melt-quenched amorphous SnO2-SiO2-Ga2O3 (37 mol% SiO2 and 15.6 mol% Ga2O3, balance SnO2) was studied in ML-r2SCAN+rVV10 (remark: a learned potential made the glass), where its Young's modulus E equals 95 GPa.

The (110) surface of Be4Ga4SbAs3Te4 [P2221] was studied in ML-r2SCAN+rVV10, where its ionization potential (IP) equals 5.25 eV.

the β-Al1.25In0.5Ga0.25O3/β-Al1.5In0.25Ga0.25O3 heterojunction on a (010) β-Al0.5In0.25Ga1.25O3 substrate was studied in an ML model of a dielectric-dependent hybrid + SOC (remark: this method failed a lab check), where its barrier height for holes going from β-Al1.25In0.5Ga0.25O3 to β-Al1.5In0.25Ga0.25O3 equals 0.04 eV.

Within ML-r2SCAN+rVV10, the VOBr2 homobilayer (remark: this method failed a lab check) is found to have a work of adhesion of 0.235 J/m2.